rocksalt rhodium mononitride / ML-r²SCAN / absorptive part of the interband relative permittivity at 2 eV: 22.1
cubic Bi₆Rh₇Y₄ (space group Im3̄m, no. 229) / ML-r²SCAN / absorptive part of the interband relative permittivity at 2 eV: 17.5
hexagonal SnHf₃N₂ (space group P6₃/mmc, no. 194) / ML-r²SCAN / absorptive part of the interband relative permittivity at 2 eV: 26.3
monoclinic Sc₃O₂Se₂ (space group C2/m, no. 12) / ML-r²SCAN / absorptive part of the interband relative permittivity at 2 eV: 1.03
monoclinic Ru₅Pd₅Ni₂Zn₂Sc₂ (space group P2, no. 3) / ML-r²SCAN / absorptive part of the interband relative permittivity at 2 eV: 29.1
tetragonal In₁₅AuCu₄La₅ (space group I4mm, no. 107) / ML-r²SCAN / absorptive part of the interband relative permittivity at 2 eV: 23.5
monoclinic Y₃AuPt₄ (space group Pm, no. 6) / ML-r²SCAN / absorptive part of the interband relative permittivity at 2 eV: 17.0
hexagonal Pd₅NiRe₄Cu₂V₅ (space group P6̄2m, no. 189) / ML-r²SCAN / absorptive part of the interband relative permittivity at 2 eV: 34.3
tetragonal Bi₉YSr₂ (space group I4/m, no. 87) / ML-r²SCAN / absorptive part of the interband relative permittivity at 2 eV: 21.1
Ca2Au3Sc4Si2 (space group Cmmm) / ML-r²SCAN / absorptive part of the interband relative permittivity at 2 eV: 13.4
orthorhombic NiScBC (space group Pmmm, no. 47) / ML-r²SCAN / absorptive part of the interband relative permittivity at 2 eV: 19.6
GdNi2B2 (space group C2/c) / ML-r²SCAN / absorptive part of the interband relative permittivity at 2 eV: 16.8